Estimated by a model fitted to DFT

- wurtzite GaN, substitutional Al on the Ga sublattice paired with As in place of one Ga atom: estimated HSE06 (remark: shallow levels aren't counted) ε(+2/0) − E_V 2.47 eV
- wurtzite AlN (P63mc), substitutional Fe on the Al site immediately neighbouring Zr at a site normally held by Al: ML-predicted HSE06 pair binding energy at total charge +1 0.09 eV
- monoclinic HfO2 (P21/c), Li interstitial immediately neighbouring the B-on-Hf substitution: estimated HSE06 (remark: shallow levels aren't counted) depth of the +2/+1 level below the CBM 5.3 eV
- HfZrO4 (Pc), Ag on Hf's site next to interstitial C, an ordered alloy: ML-estimated HSE06 defect-pair binding energy for Ag_Hf(-1) + C_i(+4) → Ag_Hf–C_i(+3) 1.84 eV
- cubic BAs (F-43m), Al_B substitutional defect directly beside F substituting for As: ML-estimated HSE06 binding energy (positive if they attract) (Al_B(0) + F_As(-2) → Al_B–F_As(-2)) 1.69 eV
- zinc-blende CdTe, interstitial S atom carrying total charge +2: ML-r2SCAN migration enthalpy 0.66 eV
- theta-Al2O3 (C2/m), interstitial cobalt beside selenium substituting for oxygen: estimated HSE06 binding energy when E_F lies at the valence band's top -1.64 eV
- cubic BN, Br_i with charge +1: surrogate r2SCAN rate-limiting migration barrier 2.5 eV
- C (Fd-3m), As_C + V_C complex in charge state -2, diamond-cubic: ML-r2SCAN activation energy for migration 7.46 eV
- beta-Ga2O3 (C2/m), complex of Ag substituting for Ga and one H atom in an interstitial position at nearest-neighbour separation: surrogate HSE06 (remark: shallow levels aren't counted) transition level below conduction band (0/-1) 2.62 eV
- Sc2O3 (Ia-3), interstitial Co atom carrying total charge +3, bixbyite: ML-estimated r2SCAN diffusion barrier 1.96 eV
- zinc-blende GaAs (F-43m), complex of Sc replacing a Ga atom and Si substituting for As: ML-estimated HSE06 pair binding energy at total charge -1 -0.11 eV
- tetragonal SrTiO3, K_Sr-Mn_Sr pair: ML-estimated HSE06 fixed-charge binding energy (q = -1) -0.01 eV
- hexagonal La2O3, nearest-neighbor pair of a vacancy on the O site and S in place of one O atom: estimated HSE06 (remark: shallow levels aren't counted) transition level above valence band (0/-2) 4.97 eV
- zircon-type ZrSiO4, lithium replacing a zirconium atom next to a Te_O substitution: ML-predicted HSE06 binding energy (positive if they attract) (Li_Zr(-3) + Te_O(0) → Li_Zr–Te_O(-3)) 1.07 eV
- zinc-blende GaP (F-43m), Sn on Ga's site next to interstitial vanadium (V, which isn't a vacancy): estimated hybrid DFT (HSE06) (remark: shallow levels aren't counted) (3+/2+) thermodynamic transition level above the valence band edge 0.22 eV
- cubic In2O3, Co_i-H_i complex: surrogate HSE06 (remark: shallow levels aren't counted) transition level above valence band (+4/+3) 0.39 eV
- diamond cubic Si, complex of Fe at an interstitial site and O substituting for Si at nearest-neighbour separation: estimated HSE06 pair binding energy (O_Si(0) + Fe_i(0) → O_Si–Fe_i(0)) 1.6 eV
- 4H-SiC, bismuth in place of one silicon atom next to titanium in place of one silicon atom: ML-HSE06 binding energy at E_F = the conduction band's bottom 0.14 eV
- monoclinic ZrO2, Cu substituting for Zr next to substitutional Sc on the Zr site: ML-estimated HSE06 binding energy (positive if they attract) (Fermi level at the host's own trapped hole's level) 0.63 eV
- quartz-type GeO2, Al on Ge's site next to Sn on Ge's site: ML-estimated HSE06 binding energy of the neutral pair 0.12 eV
- TiO2 (P42/mnm), ruthenium migration by the interstitial mechanism, rutile, charge +3: estimated r2SCAN energy barrier for diffusion (excluding formation) 2.11 eV
- zinc-blende AlAs (F-43m), O_As substitution paired with Ta in place of one Al atom: ML-estimated HSE06 (remark: shallow levels aren't counted) transition level above valence band (0/-1) 1.57 eV
- β-Si3N4, carbon substituting for nitrogen next to tin on the silicon site: ML-predicted HSE06 binding energy at E_F = the conduction band's bottom -1.09 eV